Values estimated by a neural network for known or invented materials (not simulated directly).

Q: What does ML-r²SCAN, quasi-harmonic to first order give for BaRh₈ScY₂ in Pmm2, No. 25?
A: The average linear CTE at room temperature (r2SCAN) is 9.9 10⁻⁶/K.